These calculated values have been blurred a little, so none is exact.

Result for monolayer MoSSe (Se side down) supported on Nb₂CS₂ (remark: this method failed a lab check: a barrier's change between two contacts, against spectra), approximate r2SCAN+rVV10 with HSE06 band edges level, electron barrier: about 2.0 eV.
The entry for an Au(100)/LaSF(001) Schottky contact (remark: this method failed a lab check: a barrier's change between two metals on one substrate) records the approximate r2SCAN+rVV10 with HSE06 band edges electron barrier as about -0.1 eV.
Applied to monolayer PbI₂ supported on Ti(101̄0) (remark: the sheet didn't stay whole; this method failed a lab check: a barrier's change between two contacts, against spectra), approximate r2SCAN+rVV10 with HSE06 band edges gives the electron barrier as 0.7 eV.
Going by approximate r2SCAN with HSE06 band edges, the electron barrier for the W/BP(001) contact (remark: this method failed a lab check: a barrier's change between two contacts on one III–V crystal; this method failed a lab check: a barrier's change between two nitrides or other such compounds on Si or Ge) should be 1.9 eV.
The electron barrier for monolayer antimonene supported on TiS₂ (remark: this method failed a lab check: a barrier's change between two contacts, against spectra), according to approximate r2SCAN+rVV10 with HSE06 band edges, is 1.29 eV.
At the approximate r2SCAN+rVV10 with HSE06 band edges level, the electron barrier for monolayer SnS₂ supported on Pt(100) (remark: the sheet didn't stay whole; this method failed a lab check: a barrier's change between two contacts, against spectra) is about 0.3 eV.
We report the approximate r2SCAN+rVV10 with HSE06 band edges electron barrier for a Pt(111)/KNdTe₂(101̄4) Schottky contact (remark: this method failed a lab check: a barrier's change between two metals on one substrate; 4f levels left out) as about 0.65 eV.
What does approximate r2SCAN with HSE06 band edges give for the electron barrier of the ScRh₃/c-BN(001) contact (remark: this method failed its lab check)? about 3.18 eV.
The electron barrier for R-3m HgIn(10-14) on I41/amd ZrSiO4(110) (remark: this method failed a lab check: a barrier's change between two metals on one substrate), according to approximate r2SCAN+rVV10 with HSE06 band edges, is 1.83 eV.
The entry for the interface between Au(111) and Al₂O₃(0001) (corundum structure) records the approximate r2SCAN+rVV10 with HSE06 band edges electron barrier as about 6.1 eV.
The approximate r2SCAN+rVV10 with HSE06 band edges electron barrier for a PtGe(001)/FeS₂(100) Schottky contact (remark: this method failed a lab check: a barrier's change between two metals on one substrate) is 0.1 eV.
For Zr2Rh on 4H-SiC(0001) (remark: this method failed its lab check), the electron barrier at the approximate r2SCAN with HSE06 band edges level of theory is about 0.99 eV.
